{"formula": "amorphous Al15Ge85", "xc": "ML-r2SCAN+D3", "remark": "a learned potential made the glass", "estimated E_gap (excl. tail states) [eV]": 1.54}
{"formula": "Pmc21 AlInN2(100) [wurtzite (11-20)] on R-3 SbI3(0001)", "xc": "ML-r2SCAN+rVV10", "remark": "this method failed a lab check", "W_sep [J/m²]": 0.37}
{"formula": "YGa on AlSb(110)", "xc": "ML-r2SCAN with HSE06 band edges", "remark": "this method failed a lab check", "Φ_Bn [eV]": 0.73}
{"formula": "cubic NaCl(100)/orthorhombic Rb2PtS2(011) interface", "xc": "ML-r2SCAN+rVV10 with HSE06 band edges", "valence band offset (NaCl relative to Rb2PtS2) [eV]": -3.63}
{"formula": "Sc9V3SnGe3", "sg": "Pmmm", "case": "(103) face", "xc": "ML-r²SCAN", "γ_surf [J/m²]": 1.43}
{"formula": "HfNbSn4", "sg": "I4/mcm", "xc": "ML-r²SCAN", "estimated bandgap [eV]": 0.00}
{"formula": "RuVO4", "sg": "C2/m", "case": "neutral missing O atom (Va_O), μ_O at the O-rich limit", "xc": "ML-r²SCAN", "defect formation energy [eV]": 3.47}
{"formula": "La3PtTe2", "sg": "I4/mmm", "case": "(101) face", "xc": "ML-r2SCAN+rVV10", "work function Φ [eV]": 3.17}
{"formula": "Li2InBS4", "sg": "I-4", "xc": "ML-r2SCAN+rVV10", "hole effective mass m_p* [m_e]": 1.10}
{"formula": "a-Ge37Si13Se2S48", "xc": "an ML model of a learned potential", "specific mass [g/cc]": 2.98}
{"formula": "In10GeCN8", "sg": "F-43m", "xc": "ML-r²SCAN", "G-modulus [GPa]": 46.1}
{"formula": "NaSb0.75Ta0.25O3/Ba0.5Ca0.5Sn0.75Ti0.25O3, pseudomorphic on KTaO3(001)", "xc": "an ML model of a dielectric-dependent hybrid with spin–orbit coupling", "remark": "this method failed a lab check", "conduction band offset (Ba0.5Ca0.5Sn0.75Ti0.25O3 relative to NaTa0.25Sb0.75O3) [eV]": 1.48}